- barium copper oxide Ba5Cu5O13 [P4/m]: ML-HSE06 predicted band gap 0.25 eV